Machine-learning estimates, not calculations

* Fddd TiSi2(010) on Pm-3m YZn(100): ML-estimated r2SCAN+rVV10 work of separation 3.08 J/m²
* tetragonal Zr2Si(001)/cubic CaO(100) stack: ML-estimated r2SCAN+rVV10 (remark: this method failed a lab check: work of separation) work of separation 1.36 J/m²
* fcc Th(110)/rhombohedral CdCN2(01-12) stack: ML-estimated r2SCAN+rVV10 (remark: this method failed a lab check: work of separation) work of separation 1.54 J/m²
* tetragonal BaNb4O6(001)/rhombohedral NiS(11-20) stack: ML-estimated r2SCAN+rVV10 work of separation 1.42 J/m²
* rhombohedral SrCN2(01-12)/tetragonal BaHfN2(001) stack: ML-estimated r2SCAN+rVV10 work of separation 0.81 J/m²
* P21/c Co2Al9(101) on Im-3m Mo(100): ML-estimated r2SCAN+rVV10 work of separation 4.38 J/m²
* AuCu3-type TmIn3(110)/rocksaline MgMoN2(0001) stack: ML-estimated r2SCAN+rVV10 (remark: this method failed a lab check: work of separation) work of separation 1.89 J/m²
* tetragonal TiAl3(001)/A15 Cr3Si(110) stack: ML-estimated r2SCAN+rVV10 work of separation 4.41 J/m²
* cubic FeRh(110)/L12 VIr3(110) stack: ML-estimated r2SCAN+rVV10 work of separation 5.06 J/m²
* cubic SrTl(110)/1:2 ordered perovskite Ba3MgNb2O9(11-20) stack: ML-estimated r2SCAN+rVV10 (remark: this method failed a lab check: work of separation) work of separation 1.28 J/m²
* P63/mmc Tl(0001) on R-3m KSmS2(0001): ML-estimated r2SCAN+rVV10 (remark: this method failed a lab check: work of separation) work of separation 0.33 J/m²
* D0a TaNi3(001)/MAX-phase Ti2GaN(0001) stack: ML-estimated r2SCAN+rVV10 work of separation 5.28 J/m²